These calculated values have been blurred a little, so none is exact

Compound	Space group	Case	Functional	Remark	Result
monoclinic HfO2	P21/c	vacancy of Hf next to interstitial H	approximate HSE06	v_Hf(-4) may not be converged	binding energy (positive if they attract) (Fermi level at mid-gap) 2.55 eV
4H-SiC	P63mc	vanadium (V, which isn't a vacancy) on Si's site next to interstitial C	approximate HSE06	-	transition level above valence band (+2/+1) 1.26 eV
C	Fd-3m	N on C's site next to Sn on C's site	approximate HSE06	-	transition level above valence band (+1/0) 4.24 eV
2H-MoS2	-	C–vacancy complex (C_S–V_Mo)	approximate HSE06	C_S–v_Mo(-2) can rearrange into a lower defect; C_S–v_Mo can rearrange into a lower defect	transition level above valence band (-1/-2) 0.93 eV
alpha-quartz SiO2	P3_221	H–H complex (H_i–H_i)	approximate HSE06	H_i–H_i(+2) is lower with its parts further apart	transition level above valence band (+2/0) 2.27 eV
monoclinic ZrO2	-	Ge–N complex (Ge_Zr–N_O)	approximate HSE06	-	transition level above valence band (+4/+3) 1 eV
InGaZnO4	P2/m	Li–vacancy complex (Li_Zn–V_Ga), ordered alloy structure	approximate HSE06	Li_Zn–v_Ga(0) can rearrange into a lower defect; Li_Zn–v_Ga can rearrange into a lower defect; the host may rearrange around v_Ga(0); v_Ga can rearrange into a lower defect	binding energy (positive if they attract) (Fermi level at mid-gap) 0.68 eV
alpha-Al2O3	R-3c	C on Al's site next to Ti on Al's site	approximate HSE06	-	binding energy (positive if they attract) (C_Al(+1) + Ti_Al(+1) → C_Al–Ti_Al(+2)) 0.93 eV
HfZrO4	Pc	La on Hf's site next to Ti on Hf's site, an ordered alloy	approximate HSE06	the host may rearrange around La_Hf–Ti_Hf(+1); the host may rearrange around La_Hf(+1)	binding energy (positive if they attract) (La_Hf(+1) + Ti_Hf(0) → La_Hf–Ti_Hf(+1)) 0.3 eV
bixbyite In2O3	Ia-3	N–Si complex (N_O–Si_In)	approximate HSE06	the host may rearrange around N_O–Si_In(+2)	transition level above valence band (+3/+2) 1.39 eV
wurtzite GaN	-	Zn–vacancy complex (Zn_Ga–V_Ga)	approximate HSE06	Zn_Ga–v_Ga(+1) can rearrange into a lower defect; the host may rearrange around Zn_Ga–v_Ga(+1); Zn_Ga–v_Ga(0) can rearrange into a lower defect; the host may rearrange around Zn_Ga–v_Ga(0); Zn_Ga–v_Ga can rearrange into a lower defect	transition level below conduction band (+1/0) 2.39 eV
wurtzite AlN	-	B–S complex (B_Al–S_N)	approximate HSE06	-	binding energy (positive if they attract) (between neutral defects) 1.51 eV
HfSiO4	I41/amd	B on Si's site next to B on Si's site	approximate HSE06	the host may rearrange around B_Si–B_Si(0)	binding energy (positive if they attract) (between neutral defects) 1.39 eV
cubic Y2O3	Ia-3	interstitial H next to interstitial O	approximate HSE06	-	transition level above valence band (-1/-3) 3.55 eV
ZB GaAs	-	As–Mg complex (As_Ga–Mg_Ga)	approximate HSE06	-	binding energy (positive if they attract) (As_Ga(+1) + Mg_Ga(-1) → As_Ga–Mg_Ga(0)) 0.12 eV
wurtzite ZnO	-	Mg–vacancy complex (Mg_Zn–V_Zn)	approximate HSE06	-	transition level above valence band (-1/-2) 1.11 eV